These calculated values have been blurred a little, so none is exact

When Sn substituting for C beside Al in place of one C atom in C (Fd-3m) is calculated with approximate HSE06, the binding energy (positive if they attract) (Al_C(+1) + Sn_C(0) → Al_C–Sn_C(+1)) is 3.49 eV.
When an O interstitial beside N on the C site in 4H-SiC is calculated with approximate HSE06, the neutral-state association energy is 0.67 eV.